Estimates, from a fitted model

Columns: ML-estimated highest phonon frequency [wavenumbers]; ML-estimated Debye characteristic temperature [K]
Ag2F7MnSb [Imma] is 531 216
Mo3.5Ge0.5 is 292 433
Cl3La3MoO6 is 800 322
NaGaH2CO5 is 3116 438
Bi4S5 is 266 179
Sn0.9368In0.0598Se is 166 195
LiMnS4 is 491 330
Au2Hg2Mg2O7 is 660 251
Rb0.1Cs1.9O2 is 756 140
Cu2Li4Sn3Sr2 is 354 279
Ca2As0.44P1.56O7 is 1152 540
Y2Hg3P6O21 is 1172 358
PrB3S6 is 856 333
K2NaIn0.99Ce0.01F6 [Fm-3m] is 529 337
F4K2Pt is 519 233
Cl6SrZr [Fm-3m] is 342 187